Machine-learning estimates, not calculations

formula	symmetry	case	functional	remark	result
HZO (HfZrO4)	Pc	pair made of substitutional Sr on the Hf site and Mn at an interstitial site (Sr_Hf–Mn_i), ordered mixed crystal	ML-predicted HSE06 hybrid DFT	-	binding energy (positive if they attract) (between neutral defects) 5.09 eV
carbon (C)	Fd-3m	pair made of a native C interstitial and N at an interstitial site (C_i–N_i)	surrogate HSE06 hybrid DFT	shallow levels aren't counted	transition level above valence band (0/-1) 3.65 eV
silicon-I	-	pair made of substitutional P and Cu at an interstitial site (P_Si–Cu_i)	ML-estimated HSE06 hybrid DFT	-	binding energy (positive if they attract) (P_Si(+1) + Cu_i(0) → P_Si–Cu_i(+1)) 0.05 eV
hexagonal lanthanum oxide	-	pair made of substitutional C on the La site and substitutional N on the O site (C_La–N_O)	ML-estimated HSE06 hybrid DFT	shallow levels aren't counted	transition level above valence band (+8/+6) 0.41 eV
rutile titanium dioxide	-	vacancy-assisted diffusion of substitutional Be on Ti sites, -6 charge state	estimated HSE06 hybrid DFT	-	migration barrier 1.46 eV
bixbyite indium oxide	-	vacancy-assisted diffusion of substitutional Na on In sites, -5 charge state	ML-predicted HSE06 hybrid DFT	-	migration barrier 1.87 eV
α-Al2O3	R-3c	Hf on Al's site next to In on Al's site	surrogate HSE06 hybrid DFT	-	binding energy (positive if they attract) (Hf_Al(-1) + In_Al(0) → Hf_Al–In_Al(-1)) 1.48 eV
diamond-cubic germanium	-	vacancy-assisted diffusion of substitutional Ag on Ge sites, -1 charge state	ML-predicted HSE06 hybrid DFT	-	migration barrier 1.29 eV
monoclinic hafnium oxide	P21/c	pair made of substitutional Ag on the Hf site and substitutional Al on the Hf site (Ag_Hf–Al_Hf)	ML-estimated HSE06 hybrid DFT	-	binding energy (positive if they attract) (Fermi level at mid-gap) -0.08 eV
2H-tungsten diselenide	P63/mmc	pair made of substitutional Al on the W site and substitutional Na on the W site (Al_W–Na_W)	ML-predicted HSE06 hybrid DFT	shallow levels aren't counted	transition level above valence band (0/-1) 0.39 eV
zincblende SiGe	-	pair made of substitutional Ag on the Si site and F at an interstitial site (Ag_Si–F_i), ordered mixed crystal	surrogate HSE06 hybrid DFT	shallow levels aren't counted	transition level above valence band (0/-1) 0.48 eV
4H-silicon carbide	P63mc	pair made of substitutional As on the C site and substitutional Ca on the Si site (As_C–Ca_Si)	ML-HSE06 hybrid DFT	shallow levels aren't counted	transition level above valence band (0/-1) 1.16 eV
alpha-quartz silica	-	pair made of substitutional Ca on the Si site and substitutional Ge on the Si site (Ca_Si–Ge_Si)	surrogate HSE06 hybrid DFT	shallow levels aren't counted	transition level above valence band (+2/+1) 0.12 eV
rhombohedral lanthanum aluminate	R-3c	pair made of substitutional Mn on the Al site and vanadium at an interstitial site	ML-HSE06 hybrid DFT	-	binding energy (positive if they attract) (Fermi level at the conduction band's bottom) 0.25 eV
w-aluminum nitride	-	pair made of substitutional La on the Al site and substitutional Mg on the Al site (La_Al–Mg_Al)	estimated HSE06 hybrid DFT	shallow levels aren't counted	transition level above valence band (+1/0) 0.48 eV
bixbyite scandium oxide	-	interstitial C diffusion, +2 charge state	ML-r2SCAN meta-GGA	-	migration barrier 1.56 eV
wurtzite zinc oxide	P63mc	pair made of substitutional C on the O site and substitutional N on the O site (C_O–N_O)	estimated HSE06 hybrid DFT	shallow levels aren't counted	transition level below conduction band (+3/+1) 1.29 eV
rutile germanium dioxide	-	interstitial Mn diffusion, +4 charge state	ML-r2SCAN meta-GGA	-	migration barrier 1.32 eV
cubic CeO2	-	Cu incorporated on the Ce sublattice complexed with Ni incorporated on the Ce sublattice	ML-predicted HSE06 hybrid DFT	shallow levels aren't counted	transition level above valence band (+1/0) 0.61 eV
α-tin monoxide	P4/nmm	pair made of substitutional La on the Sn site and F at an interstitial site (La_Sn–F_i)	ML-predicted HSE06 hybrid DFT	-	binding energy (positive if they attract) (Fermi level at the valence band's top) 0.52 eV
alpha-beryllium oxide	-	pair made of substitutional C on the O site and substitutional Re on the Be site (C_O–Re_Be)	ML-predicted HSE06 hybrid DFT	shallow levels aren't counted	transition level above valence band (+3/+2) 1.1 eV
IGZO (InGaZnO4)	P2/m	pair made of substitutional Na on the Zn site and Co at an interstitial site (Na_Zn–Co_i), ordered mixed crystal	surrogate HSE06 hybrid DFT	-	binding energy (positive if they attract) (Fermi level at the conduction band's bottom) 0.6 eV
magnesium oxide (MgO)	Fm-3m	pair made of substitutional Sn on the Mg site and the Mg vacancy (Sn_Mg–V_Mg)	estimated HSE06 hybrid DFT	-	binding energy (positive if they attract) (Fermi level at the valence band's top) 0.26 eV
zincblende boron nitride	-	interstitial Y diffusion, +3 charge state	ML-predicted r2SCAN meta-GGA	-	migration barrier 2.6 eV
β-gallium oxide	-	pair made of substitutional Nb on the Ga site and a native O interstitial (Nb_Ga–O_i)	ML-estimated HSE06 hybrid DFT	-	binding energy (positive if they attract) (between neutral defects) 2.44 eV
monoclinic zirconia	-	pair made of substitutional Cl on the O site and substitutional Nb on the Zr site (Cl_O–Nb_Zr)	surrogate HSE06 hybrid DFT	-	binding energy (positive if they attract) (Fermi level at the conduction band's bottom) 0.53 eV
ZnS	F-43m	Ga migration by the interstitial mechanism, zinc-blende, charge +1	ML-r2SCAN meta-GGA	-	migration barrier 0.98 eV
wurtzite GaN	P63mc	O on N's site next to Ta on Ga's site	ML-predicted HSE06 hybrid DFT	-	binding energy (positive if they attract) (O_N(+1) + Ta_Ga(+1) → O_N–Ta_Ga(+2)) -0.51 eV
β-silicon nitride	P63/m	pair made of substitutional Ca on the Si site and substitutional Nb on the Si site (Ca_Si–Nb_Si)	ML-estimated HSE06 hybrid DFT	-	binding energy (positive if they attract) (Ca_Si(-2) + Nb_Si(0) → Ca_Si–Nb_Si(-2)) 0.36 eV
zincblende indium phosphide	-	interstitial K diffusion, +1 charge state	surrogate HSE06 hybrid DFT	-	migration barrier 1.18 eV